Surrogate-model predictions

compound, functional, remark, result
I4/mmm NbGa3(101) on Fd-3m YNi2(110), estimated r2SCAN+rVV10, -, work of interfacial separation 3.74 J/m^2
P63mc CdBr2(0001) [4H polytype] on I-42d CuInSe2(101), estimated r2SCAN+rVV10, -, work of interfacial separation 0.17 J/m^2
SrGa4 (112) [I4/mmm] on top of TbTe (100) [Fm-3m], estimated r2SCAN+rVV10, -, work of interfacial separation 1.07 J/m^2
Ir2P (111) [Fm-3m] on top of TiGe2 (111) [Fddd], estimated r2SCAN+rVV10, -, work of interfacial separation 2.98 J/m^2
R-3m LiPb(11-20) on Fd-3m ScNi2(111), estimated r2SCAN+rVV10, -, work of interfacial separation 2.17 J/m^2
LiPb (11-20) [R-3m] on top of B (01-12) [R-3m], estimated r2SCAN+rVV10, this method failed a lab check: work of separation, work of interfacial separation 2.04 J/m^2
PtSn2 (110) [Fm-3m] on top of InSb (110) [F-43m], estimated r2SCAN+rVV10, this method failed a lab check: work of separation, work of interfacial separation 1.02 J/m^2
Nb3Sn (100) [Pm-3n] on top of Ca3VN3 (100) [Cmcm], estimated r2SCAN+rVV10, this method failed a lab check: work of separation, work of interfacial separation 1.51 J/m^2
NbBO4 (100) [I4_1/amd] on top of Ba4Ta2O9 (0001) [P6_3/m], estimated r2SCAN+rVV10, -, work of interfacial separation 0.59 J/m^2
CrB4 (100) [Pnnm] on top of Na2O (110) [Fm-3m], estimated r2SCAN+rVV10, this method failed a lab check: work of separation, work of interfacial separation 2.66 J/m^2
Co2MnSn (100) [Fm-3m] on top of Cu2SnTe3 (010) [Imm2], estimated r2SCAN+rVV10, -, work of interfacial separation 2.3 J/m^2
Ga2O3 (0001) [R-3c] on top of MoS2 (0001) [R3m], estimated r2SCAN+rVV10, -, work of interfacial separation 0.47 J/m^2
I4/mmm In(110) on P-3m1 Ta2C(01-11), estimated r2SCAN+rVV10, -, work of interfacial separation 2.22 J/m^2
Au (100) [Fm-3m] on top of TbZn (100) [Pm-3m], estimated r2SCAN+rVV10, -, work of interfacial separation 3.36 J/m^2
interface between CuAu (101) and Pd-terminated PdCoO2 (0001), estimated r2SCAN+rVV10, "this method has passed no lab check, and failed one on pairs that react", work of separation (WoS) 3.7 J/m^2
Ti3SiC2 (0001) [P6_3/mmc] on top of Er (0001) [P6_3/mmc], estimated r2SCAN+rVV10, -, work of interfacial separation 3.95 J/m^2
Sr2B2O5 (001) [P2_1/c] on top of CaHCl (001) [P4/nmm], estimated r2SCAN+rVV10, -, work of interfacial separation 0.27 J/m^2
HfMo2 (100) [Fd-3m] on top of SrPd2 (100) [Fd-3m], estimated r2SCAN+rVV10, -, work of interfacial separation 4.1 J/m^2
Y5Ge3 (0001) [P6_3/mcm] on top of V (111) [Im-3m], estimated r2SCAN+rVV10, -, work of interfacial separation 2.87 J/m^2
HfGe2 (021) [Cmcm] on top of BiGaO3 (010) [Pcca], estimated r2SCAN+rVV10, this method failed a lab check: work of separation, work of interfacial separation 0.39 J/m^2
Im-3m Fe(110) on Pm-3m VRh3(110), estimated r2SCAN+rVV10, -, work of interfacial separation 4.78 J/m^2
Ta (110) [Im-3m] on top of ScB2 (0001) [P6/mmm], estimated r2SCAN+rVV10, -, work of interfacial separation 7.8 J/m^2
HfB12 (111) [Fm-3m] on top of CdTe (111)B [F-43m], estimated r2SCAN+rVV10, this method failed a lab check: work of separation, work of interfacial separation 1.12 J/m^2
Ir2Si (010) [Pnma] on top of Ag (111) [Fm-3m], estimated r2SCAN+rVV10, -, work of interfacial separation 2.82 J/m^2